Machine-learning estimates, not calculations

[surrogate HSE06] sinoite (disilicon dinitride oxide), (Mg_Si–Na_i) defect complex: E_bind ((Mg_Si-Na_i)× from Mg_Si′ + Na_i•, isolated defects minus complex) = 1.39 eV
[ML-estimated HSE06] zincblende aluminum arsenide (F-43m), diffusion of interstitial Br, charge state +1: migration barrier = 1.34 eV
[surrogate HSE06] A-type lanthanum oxide, (C_La–C_i) defect complex: E_bind ((C_La-C_i)′ from C_La• + C_i′′, isolated defects minus complex) = 3.3 eV
[estimated HSE06] ordered Hf0.5Zr0.5O2 (Pc), (Ti_Hf–F_i) defect complex, chemically ordered alloy (remark: shallow levels aren't counted): charge-state transition level (0/+) referenced to the VBM = 0.74 eV
[estimated HSE06] α-alumina (R-3c), (Na_Al–Li_i) defect complex: E_bind (Fermi level in the middle of the gap, isolated defects minus complex) = 1.24 eV
[ML-predicted r2SCAN] orthorhombic yttrium fluoride (Pnma), diffusion of interstitial Se, charge state -2: migration barrier = 1.07 eV
[ML-predicted HSE06] diamond cubic Si (Fd-3m), F on Si's site next to interstitial N (remark: shallow levels aren't counted): charge-state transition level (0/+) under the CBM = 0.4 eV
[surrogate HSE06] monoclinic HfO2 (P21/c), I on O's site next to Te on O's site (remark: shallow levels aren't counted): charge-state transition level (-/+) referenced to the VBM = 4.94 eV